# Approximate values from a learned model for materials that may not exist

At the ML-r2SCAN+rVV10 level, Ti3SiC2 (0001) [P6_3/mmc]/LaTaO4 (001) [P2_1/c] (remark: this method failed a lab check) shows a work of interfacial separation of 2.31 J m-2.
According to ML-r2SCAN+rVV10, Sn (100) [I4_1/amd]/CaZn2As2 (10-11) [P-3m1] (remark: this method failed a lab check) has a work of interfacial separation of 0.61 J m-2.
According to ML-r2SCAN+rVV10, 4H SiC (0001)A/InSe (0001) [R3m] (remark: this method failed a lab check) has a work of interfacial separation of 1.16 J m-2.
At the ML-r2SCAN+rVV10 level, CoGa (110) [Pm-3m]/CaP (10-10) [P-62m] (remark: this method failed a lab check) shows a work of interfacial separation of 1.97 J m-2.
At the ML-r2SCAN+rVV10 level, SrHg (100) [Pm-3m]/BeSe (110) [F-43m] (remark: this method failed a lab check) shows a work of interfacial separation of 0.70 J m-2.
According to ML-r2SCAN+rVV10, Ba3P2O8 (0001) [R-3m]/TiGe2 (111) [Fddd] (remark: this method failed a lab check) has a work of interfacial separation of 0.34 J m-2.
According to ML-r2SCAN+rVV10, YSi2 (103) [I4_1/amd]/RbPrO2 (10-14) [R-3m] (remark: this method failed a lab check) has a work of interfacial separation of 0.91 J m-2.
At the ML-r2SCAN+rVV10 level, Cu2SiS3 (010) [Cc]/NiSi2 (110) [Fm-3m] (remark: this method failed a lab check) shows a work of interfacial separation of 1.17 J m-2.
According to ML-r2SCAN+rVV10, SrSn (010) [Cmcm]/MgB9N (0001) [R-3m] (remark: this method failed a lab check) has a work of interfacial separation of 1.43 J m-2.
At the ML-r2SCAN+rVV10 level, LaOCl (001) [P4/nmm]/NiSi (001) [Pnma] (remark: this method failed a lab check) shows a work of interfacial separation of 0.50 J m-2.
At the ML-r2SCAN+rVV10 level, TiPtGe (110) [F-43m]/Na3As (0001) [P6_3/mmc] (remark: this method failed a lab check) shows a work of interfacial separation of 1.22 J m-2.
According to ML-r2SCAN+rVV10, La (0001) [P6_3/mmc]/Zn2PN3 (100) [Cmc2_1] (remark: this method failed a lab check) has a work of interfacial separation of 2.30 J m-2.
At the ML-r2SCAN+rVV10 level, P-3m1 SrMg2Sb2(0001) on Fm-3m VN(100) (remark: this method failed a lab check) shows a work of interfacial separation of 0.96 J m-2.
According to ML-r2SCAN+rVV10, HfO2 (001) [Pbca]/BaSi2O5 (100) [Pnma] (remark: this method failed a lab check) has a work of interfacial separation of 0.43 J m-2.
At the ML-r2SCAN+rVV10 level, Ta4N5 (100) [I4/m]/SrZnO2 (101) [Pnma] (remark: this method failed a lab check) shows a work of interfacial separation of 1.80 J m-2.
At the ML-r2SCAN+rVV10 level, KCl (100) [Fm-3m]/Zr3AlN (001) [Cmcm] (remark: this method failed a lab check) shows a work of interfacial separation of 0.63 J m-2.
According to ML-r2SCAN+rVV10, Ti (0001) [P6_3/mmc]/BaCu2Se2 (100) [Pnma] (remark: this method failed a lab check) has a work of interfacial separation of 3.14 J m-2.
According to ML-r2SCAN+rVV10, Co2Si (101) [Pnma]/BiVO4 (110) [C2/c] (remark: this method failed a lab check) has a work of interfacial separation of 1.40 J m-2.
According to ML-r2SCAN+rVV10, NdZn (110) [Pm-3m]/Au (111) [Fm-3m] (remark: this method failed a lab check) has a work of interfacial separation of 2.77 J m-2.
According to ML-r2SCAN+rVV10, KF (100) [Fm-3m]/CdSe (10-10) [P6_3mc] (remark: this method failed a lab check) has a work of interfacial separation of 0.31 J m-2.
At the ML-r2SCAN+rVV10 level, Pm-3m ZrRh3(110) on Fd-3m Ge(100), fit 3 (remark: this method failed a lab check) shows a work of interfacial separation of 3.82 J m-2.
At the ML-r2SCAN+rVV10 level, Pm-3m LaPd3(111) on C2/c Al2Ge2O7(11-1) (remark: this method failed a lab check) shows a work of interfacial separation of 1.40 J m-2.
According to ML-r2SCAN+rVV10, K2Se (110) [Fm-3m]/BaZrN2 (001) [P4/nmm] (remark: this method failed a lab check) has a work of interfacial separation of 0.40 J m-2.
At the ML-r2SCAN+rVV10 level, CrB4 (001) [Pnnm]/Ta4AlC3 (0001) [P6_3/mmc] (remark: this method failed a lab check) shows a work of interfacial separation of 5.21 J m-2.